Values estimated by a neural network for real and hypothetical materials (not calculations)

We ran ML-r2SCAN with HSE06's shift on amorphous 38.9Al2O3·50CaO·11.1ZrO2 (remark: a learned potential made the glass; this method failed a lab check) and found that its estimated band gap energy by the Tauc method is 5.6 eV.
We ran ML-r2SCAN with HSE06 band edges on VCoSi on AlGaAs2(001) (remark: this method failed a lab check) and found that its n-type Schottky barrier is 1.0 eV.
When the (001) surface of LaFe3Al9 (C2/m) is calculated with ML-r²SCAN, the workfunction is 3.9 eV.
We ran ML-r²SCAN on BeMgNaScSe5Zn (R3m) and found that its conduction-band effective mass is 0.6 m_e.
When the AlxGa1−xAs (x = 0.125)/In0.5Al0.5As0.4375P0.5625 heterojunction, (110) orientation, at the in-plane lattice constant of GaAs is calculated with ML-HSE06 with spin–orbit coupling (remark: this method failed a lab check), the valence band offset E_v(first layer) − E_v(second layer) is 0.3 eV.
We ran ML-r2SCAN+rVV10 on the Ir(111)–Si-ended RuSi(111) interface (remark: this method failed a lab check) and found that its work of separation W_sep is 3.9 J m-2.
We ran ML-HSE06 on CuHgKS4Si (I212121) and found that its estimated band gap is 2.2 eV.
When the W(111)–1L GaSe interface is calculated with ML-r2SCAN+rVV10 with HSE06 band edges (remark: this method failed a lab check), the n-type Schottky barrier is 1.6 eV.